Machine-learned estimates follow: all values approximate what the named method would give, and none is a calculation or measurement. Some random noise has been added.

The table lists the ML-r2SCAN solute segregation energy (energy with the dopant at its preferred interface site less that with it in the semiconductor) for the Ag_i defect where Mo3Si (A15) meets Si(110) (remark: an idealized interface) as -2.2 eV.
We report the ML-r2SCAN interfacial dopant segregation energy for the Au_i defect at the junction of Eu and SiGe(001) (remark: an idealized interface) as -5.15 eV.
The value we adopt for the ML-r2SCAN solute segregation energy (energy with the dopant at its preferred interface site less that with it in the semiconductor) of substitutional N on the Si site at the plane of contact between Y3Ge5 and Si(111) (remark: an idealized interface) is about -0.8 eV.
Within the ML-r2SCAN approximation, the interfacial segregation energy for interstitial Ta at an interface site in the VIr (relaxed from COD 2310206)/Si(001) stack (remark: an idealized interface) takes the value -2.64 eV.
[ML-r2SCAN] The bulk-to-interface transfer energy (dopant energy at the best interface site minus that in the semiconductor) for a single Mn interstitial at the interface of Si(111) with an overlayer of ScRu (remark: an idealized interface) is -2.26 eV.
The ML-r2SCAN prediction for the dopant segregation energy (positive if the dopant prefers the semiconductor interior to every interface site) of O at an interstitial site at the SiGe(001) face beneath a layer of VSi2 (remark: an idealized interface) is -1.05 eV.
This section concerns Bi at a site normally held by Si at the interface between YGa6 and Si(111) (remark: an idealized interface), whose dopant segregation energy in ML-r2SCAN is about -0.9 eV.
Applied to an interface between PtGa2 and Ge(111) containing an extra Fe atom between lattice sites (remark: an idealized interface), ML-r2SCAN gives the interfacial segregation energy as -3.0 eV.
